# Neural-network predictions for real and hypothetical materials (not calculations)

Calculations on Ca2CuAl3 in Fmmm with ML-r²SCAN yield a root-mean-square Fermi velocity of 6.28 ×10⁵ m/s.

Calculations on YbAuZn in Pnma with ML-r²SCAN yield a root-mean-square Fermi velocity of 3.97 ×10⁵ m/s.

With ML-r²SCAN, we obtain for Sr2Co3AuSc4 in P-4m2 a root-mean-square Fermi velocity of 2.53 ×10⁵ m/s.

Calculations on Cr6Co in C2/m with ML-r²SCAN yield a root-mean-square Fermi velocity of 2.32 ×10⁵ m/s.

With ML-r²SCAN, we obtain for SrRh2Ge3 in P6/mmm a root-mean-square Fermi velocity of 5.22 ×10⁵ m/s.

Calculations on Ba4Zn in I4/mmm with ML-r²SCAN+rVV10 yield a root-mean-square Fermi velocity of 3.16 ×10⁵ m/s.

Calculations on Zr3Co2Pd in P4/mmm with ML-r²SCAN yield a root-mean-square Fermi velocity of 3.83 ×10⁵ m/s.

With ML-r²SCAN, we obtain for LaYAuSi3 in Fmmm a root-mean-square Fermi velocity of 4.53 ×10⁵ m/s.

With ML-r²SCAN, we obtain for Y3RhNi2Zn3 in P-62m a root-mean-square Fermi velocity of 3.80 ×10⁵ m/s.

Calculations on Y2NbMoC4 in Immm with ML-r²SCAN yield a root-mean-square Fermi velocity of 4.51 ×10⁵ m/s.

Calculations on Y3GaSe2 in Fddd with ML-r²SCAN yield a root-mean-square Fermi velocity of 4.49 ×10⁵ m/s.

Calculations on CoNi3Ge4 in P4/mmm with ML-r²SCAN yield a root-mean-square Fermi velocity of 5.60 ×10⁵ m/s.

With ML-r²SCAN, we obtain for Pr21Al2CrSn7 in Pm a root-mean-square Fermi velocity of 1.85 ×10⁵ m/s.

With ML-r²SCAN, we obtain for Co3Ga5 in P1 a root-mean-square Fermi velocity of 2.03 ×10⁵ m/s.

With ML-r²SCAN, we obtain for CaNb10V4W4 in P222_1 a root-mean-square Fermi velocity of 2.77 ×10⁵ m/s.

Calculations on BaScIn in P4/nmm with ML-r²SCAN yield a root-mean-square Fermi velocity of 2.19 ×10⁵ m/s.